formula & functional & remark & modulus of elasticity in tension [GPa] \\
\hline
glassy Cu5As16Se64S15 (at.%) & ML-r2SCAN+rVV10 & a learned potential made the glass & 13.8 \\
amorphous Ga20As10Ge4Se66 & ML-r2SCAN+rVV10 & a learned potential made the glass & 21.6 \\
glassy ZrO2–HfO2–Lu2O3–Al2O3 (46 mol% ZrO2, 29.8 mol% HfO2, 13.7 mol% Lu2O3, 10.6 mol% Al2O3) & ML-r2SCAN+rVV10 & a learned potential made the glass & 137 \\
amorphous Ge31Ga22Se47 & ML-r2SCAN+rVV10 & a learned potential made the glass & 42.2 \\
melt-quenched amorphous Fe76W7Zr4B13 (at.%) & ML-DFT-r2SCAN & a learned potential made the glass; the modulus is about 15% above a fully relaxed glass's & 157 \\
glassy Nb2O5–SiO2 (57.5 mol% Nb2O5, 42.5 mol% SiO2) & ML-r2SCAN+rVV10 & a learned potential made the glass & 61 \\
glassy Zr50Nb41Se9 (at.%) & ML-r2SCAN+rVV10 & a learned potential made the glass & 83 \\
glassy Si48C22N21B9 (2.800 g/cm3) & ML-r2SCAN+rVV10 & a learned potential made the glass & 245 \\
melt-quenched amorphous Co78Ni13Ta6Fe3 (at.%) & ML-DFT-r2SCAN & a learned potential made the glass; the modulus is about 15% above a fully relaxed glass's & 160 \\
glassy Na0.79B0.21O0.21N0.34 & ML-r2SCAN+rVV10 & a learned potential made the glass & 33.3 \\
melt-quenched amorphous Zr55Al33Ni12 (at.%) & ML-DFT-r2SCAN & a learned potential made the glass; the modulus is about 15% above a fully relaxed glass's & 100 \\
glassy GeO2–SiO2–TiO2 (46 mol% GeO2, 29 mol% SiO2, 25 mol% TiO2) & ML-r2SCAN+rVV10 & a learned potential made the glass & 55 \\